Rough figures, taken from calculations and perturbed at random

Q: What does approximate HSE06 give for Sn on Hf's site next to Ta on Hf's site in monoclinic HfO2 [P21/c] (remark: some electrons of Sn_Hf–Ta_Hf(-3) may be the host's own)?
A: The pair binding energy (positive if bound) for Sn_Hf (q = -2) + Ta_Hf (q = -1) -> (Sn_Hf-Ta_Hf) (q = -3) is 0.28 eV.

Task: estimate the approximate HSE06 result for Ge on Si's site next to Mg on Si's site in 4H-SiC [P63mc].
Answer: pair binding energy (positive if bound) for Ge_Si (q = 0) + Mg_Si (q = -1) -> (Ge_Si-Mg_Si) (q = -1) -0.1 eV

Q: What does approximate HSE06 give for the complex formed by Ti on the Al site and C on the O site in alpha-Al₂O₃ [R3̄c, rhombohedral] (remark: C_O–Ti_Al(+7) may not be converged; the host may rearrange around C_O–Ti_Al(+7); C_O(+6) may not be converged)?
A: The pair binding energy (positive if bound) for p-type limit, E_F = E_v is -2.65 eV.